Predictions of a model fitted to DFT (not simulated directly)

[ML-r2SCAN] CoNiGa2 [Cmcm]: ρλ along the worst axis = 13.2 ×10⁻¹⁶ Ω m²
[ML-r2SCAN] Ga5CuBi6Pd12 [P-62c]: ρλ along the worst axis = 22.8 ×10⁻¹⁶ Ω m²
[ML-r2SCAN] Ce2Ga2O [P4/mmm]: ρλ along the worst axis = 41.7 ×10⁻¹⁶ Ω m²
[ML-r2SCAN] Ag2AuAl [I4/mmm]: ρλ along the worst axis = 12.1 ×10⁻¹⁶ Ω m²
[ML-r2SCAN] Fe2Sn [Pnma]: ρλ along the worst axis = 15.6 ×10⁻¹⁶ Ω m²
[ML-r2SCAN] La4FeGe [P-3m1]: ρλ along the worst axis = 35.2 ×10⁻¹⁶ Ω m²
[ML-r2SCAN] Ca22NbGa2Ni39Pt [P4/nmm]: ρλ along the worst axis = 61 ×10⁻¹⁶ Ω m²
[ML-r2SCAN] Ni3Zn2Sn2 [Immm]: ρλ along the worst axis = 14.0 ×10⁻¹⁶ Ω m²